1. MoOF (C2/m): ML-r2SCAN+U modulus of rigidity 33.8 GPa